Estimated by a model fitted to DFT

P4/mmm Sr$_{2}$Nb$_{5}$O$_{9}$(001)/Fm-3m ZrC(100) interface by ML-estimated r²SCAN+rVV10 => work per unit area to separate the interface into two free surfaces 1.28 J m-2
I4/mmm In(001)/Fm-3m Ca(111) interface by ML-estimated r²SCAN+rVV10 => work per unit area to separate the interface into two free surfaces 1.64 J m-2
I4/mmm Sr$_{2}$ZnN$_{2}$(001)/F-43m ZnS(100) interface by ML-estimated r²SCAN+rVV10 => work per unit area to separate the interface into two free surfaces 1.45 J m-2
Pnnm Pd$_{2}$B(010)/Fm-3m BaSe(100) interface by ML-estimated r²SCAN+rVV10 (remark: this method failed a lab check: work of separation) => work per unit area to separate the interface into two free surfaces 1.36 J m-2
Pm-3m Cu$_{3}$Au(111)/Fm-3m Co$_{2}$FeAl(111) interface by ML-estimated r²SCAN+rVV10 => work per unit area to separate the interface into two free surfaces 3.15 J m-2
I4/mmm In(101)/I4/mcm KInTe$_{2}$(100) interface by ML-estimated r²SCAN+rVV10 (remark: this method failed a lab check: work of separation) => work per unit area to separate the interface into two free surfaces 0.36 J m-2
P4$_{2}$/nmc Nb$_{4}$O$_{5}$(100)/Fm-3m Mg$_{2}$Sn(110) interface by ML-estimated r²SCAN+rVV10 (remark: this method failed a lab check: work of separation) => work per unit area to separate the interface into two free surfaces 2.02 J m-2
Fd-3m MgCu$_{2}$(100)/Pbcn Mo$_{2}$C(111) interface by ML-estimated r²SCAN+rVV10 => work per unit area to separate the interface into two free surfaces 3.51 J m-2
Pm-3m MgPd(100) on P4/nmm Bi2OS2(001) by ML-estimated r²SCAN+rVV10 (remark: this method failed a lab check: work of separation) => work per unit area to separate the interface into two free surfaces 1.18 J m-2
Pnma Co$_{2}$Si(100)/Pm-3n Mo$_{3}$Ge(100) interface by ML-estimated r²SCAN+rVV10 => work per unit area to separate the interface into two free surfaces 5.54 J m-2
P6$_{3}$/mmc Zn(0001)/P6$_{3}$/mmc RhTe(10-10) interface by ML-estimated r²SCAN+rVV10 => work per unit area to separate the interface into two free surfaces 0.79 J m-2
Pmmn Cu3Al(001) on P-6m2 TaN(10-10) by ML-estimated r²SCAN+rVV10 => work per unit area to separate the interface into two free surfaces 1.64 J m-2
P4/nmm ThOS(001)/Cmce Bi$_{2}$TeO$_{6}$(010) interface by ML-estimated r²SCAN+rVV10 => work per unit area to separate the interface into two free surfaces 0.98 J m-2
LaGaO$_{3}$(010)–Y(0001) interface by ML-estimated r²SCAN+rVV10 (remark: this method failed a lab check: a work of adhesion's change between two substrates) => reversible work per unit area to separate the interface into two free surfaces 3.86 J m-2
Fm-3m Cu(110)/P6$_{3}$/mcm Nb$_{5}$N$_{6}$(10-10) interface by ML-estimated r²SCAN+rVV10 => work per unit area to separate the interface into two free surfaces 3.05 J m-2
Pm-3m TmAu(110) on Fm-3m Ca(110) by ML-estimated r²SCAN+rVV10 => work per unit area to separate the interface into two free surfaces 1.56 J m-2
Fm-3m Co$_{2}$MnSi(111)/Im-3m Li(100) interface by ML-estimated r²SCAN+rVV10 => work per unit area to separate the interface into two free surfaces 2.64 J m-2
F-43m ScNiSb(110)/R-3m B$_{6}$As(10-11) interface by ML-estimated r²SCAN+rVV10 => work per unit area to separate the interface into two free surfaces 2.34 J m-2
Pm-3m SrTiO$_{3}$(100)/I4/mmm BaO$_{2}$(001) interface by ML-estimated r²SCAN+rVV10 => work per unit area to separate the interface into two free surfaces 1.44 J m-2
C2/m Pt$_{3}$Si(10-1)/P-6m2 MoP(0001) interface by ML-estimated r²SCAN+rVV10 => work per unit area to separate the interface into two free surfaces 4.4 J m-2
Pm-3m SrHg(100)/P6$_{3}$22 Ni$_{3}$N(0001) interface by ML-estimated r²SCAN+rVV10 => work per unit area to separate the interface into two free surfaces 3.08 J m-2
Im-3m W(110)/P-3m1 La$_{2}$O$_{2}$S(01-11) interface by ML-estimated r²SCAN+rVV10 (remark: this method failed a lab check: work of separation) => work per unit area to separate the interface into two free surfaces 1.45 J m-2
P63/mmc SrAgP(10-12) on P-3m1 ZrS2(0001) by ML-estimated r²SCAN+rVV10 => work per unit area to separate the interface into two free surfaces 0.88 J m-2
β-gallia-type Ga$_{2}$O$_{3}$(010)–K(110) interface by ML-estimated r²SCAN+rVV10 (remark: this method failed a lab check: a work of adhesion's change between two substrates) => reversible work per unit area to separate the interface into two free surfaces 1.5 J m-2